Hg3Al2Se6 (space group C2), Sc_Al defect by ML-DFT-HSE06 (remark: further charges may be stable) -> ε(0/1+) − Ev 0.08 eV
La3Sm2Cr4Mo2O22 (space group P-1) by ML-r2SCAN+U (remark: 4f levels left out) -> predicted VBM–CBM gap 0.54 eV